Crystal, Theory, Remark, Work of separation [J/m2]
trigonal SrZn2As2 (0001)/tetragonal NiF2 (101), ML-r2SCAN+rVV10, this method failed a lab check, 0.69